formula  theory  remark  static dielectric constant
21.4Al$_{2}$O$_{3}$–40SiO$_{2}$–16.6La$_{2}$O$_{3}$–22.1HfO$_{2}$ glass (mol%)  ML-r²SCAN  a learned potential made the glass  12.1
amorphous Si67B20Ge13 oxynitride with 50% N  ML-r²SCAN  a learned potential made the glass  6.09
amorphous Zr44Hf42Ba14 oxide  ML-r²SCAN  a learned potential made the glass  19.4
Sb$_{25}$Ge$_{35}$S$_{40}$ glass  ML-r²SCAN  a learned potential made the glass  22.1
33.9In$_{2}$O$_{3}$–31.4Ga$_{2}$O$_{3}$–19.8HfO$_{2}$–14.9SiO$_{2}$ glass (mol%)  ML-r²SCAN  a learned potential made the glass  13.6
In$_{30}$Se$_{70}$ glass  ML-r²SCAN  a learned potential made the glass  17.9
Sr$_{0.49}$Si$_{0.4}$Ca$_{0.11}$O$_{0.573}$N$_{0.551}$ glass  ML-r²SCAN  a learned potential made the glass  12.8
Ga$_{12}$Sn$_{33}$Se$_{55}$ glass  ML-r²SCAN  a learned potential made the glass  25.2
Zr$_{0.33}$Al$_{0.27}$Hf$_{0.23}$Si$_{0.17}$O$_{1.156}$N$_{0.472}$ glass  ML-r²SCAN  a learned potential made the glass  17.1
amorphous Al36Mg34Sr30 oxide  ML-r²SCAN  a learned potential made the glass  10.5
72.6HfO$_{2}$–27.4Ta$_{2}$O$_{5}$ glass (mol%)  ML-r²SCAN  a learned potential made the glass  18.8
amorphous Ta76Ni24 oxynitride with 47% N  ML-r²SCAN  a learned potential made the glass  24.0